ML-r2SCAN with HSE06's shift predicts that a-As–Te–S (3 at.% As, 40 at.% Te and 57 at.% S) (remark: a learned potential made the glass; this method failed a lab check) has a predicted Tauc bandgap E_g of 0.92 eV.

ML-r2SCAN with HSE06's shift predicts that amorphous Ta93B7 oxide (remark: a learned potential made the glass; this method failed a lab check) has a predicted Tauc bandgap E_g of 4.68 eV.

ML-r2SCAN with HSE06's shift gives a-BHfLaOx (B:Hf:La = 80:15:5) (remark: a learned potential made the glass; this method failed a lab check) a predicted Tauc bandgap E_g of 6.60 eV.

ML-r2SCAN with HSE06's shift predicts that amorphous Co39N32Al29 oxynitride with 31% N (remark: a learned potential made the glass; this method failed a lab check) has a predicted Tauc bandgap E_g of 3.57 eV.

ML-r2SCAN with HSE06's shift predicts that a-Sn₀.₆₁Zn₀.₂₆W₀.₁₃Ox (remark: a learned potential made the glass; this method failed a lab check) has a predicted Tauc bandgap E_g of 3.01 eV.

ML-r2SCAN with HSE06's shift predicts that a-TeAlOx (Te:Al = 82:18) (remark: a learned potential made the glass; this method failed a lab check) has a predicted Tauc bandgap E_g of 3.66 eV.

ML-r2SCAN with HSE06's shift gives a-Bi–Te–Se (26 at.% Bi, 68 at.% Te and 6 at.% Se) (remark: a learned potential made the glass; this method failed a lab check) a predicted Tauc bandgap E_g of 0.74 eV.

ML-r2SCAN with HSE06's shift gives a-Nb₀.₃₇Ge₀.₃₆Hf₀.₂₇Ox (remark: a learned potential made the glass; this method failed a lab check) a predicted Tauc bandgap E_g of 4.53 eV.

ML-r2SCAN with HSE06's shift predicts that a-Ge–Te–Se (8 at.% Ge, 52 at.% Te and 40 at.% Se) (remark: a learned potential made the glass; this method failed a lab check) has a predicted Tauc bandgap E_g of 0.78 eV.

ML-r2SCAN with HSE06's shift predicts that a-Si-B-Zr-O-N (cation ratio Si:B:Zr = 70:25:5, N/(N+O) = 0.07) (remark: a learned potential made the glass; this method failed a lab check) has a predicted Tauc bandgap E_g of 5.75 eV.

ML-r2SCAN with HSE06's shift predicts that a-Ge–Sb–Te–S (22 at.% Ge, 16 at.% Sb, 13 at.% Te and 49 at.% S) (remark: a learned potential made the glass; this method failed a lab check) has a predicted Tauc bandgap E_g of 1.36 eV.

ML-r2SCAN with HSE06's shift predicts that amorphous Ge22Sb21Ga11Se46 (remark: a learned potential made the glass; this method failed a lab check) has a predicted Tauc bandgap E_g of 0.78 eV.

ML-r2SCAN with HSE06's shift gives a-Zr₀.₇₄Ta₀.₁₉Hf₀.₀₇Ox (remark: a learned potential made the glass; this method failed a lab check) a predicted Tauc bandgap E_g of 4.91 eV.

ML-r2SCAN with HSE06's shift predicts that a-Al–As–Se (12 at.% Al, 16 at.% As and 72 at.% Se) (remark: a learned potential made the glass; this method failed a lab check) has a predicted Tauc bandgap E_g of 1.52 eV.

ML-r2SCAN with HSE06's shift predicts that a-Hf-Lu-O-N (cation ratio Hf:Lu = 72:28, N/(N+O) = 0.2) (remark: a learned potential made the glass; this method failed a lab check) has a predicted Tauc bandgap E_g of 3.94 eV.

ML-r2SCAN with HSE06's shift predicts that a-Ti₀.₄₉Ta₀.₂₄Si₀.₁₅La₀.₁₂Ox (remark: a learned potential made the glass; this method failed a lab check) has a predicted Tauc bandgap E_g of 4.30 eV.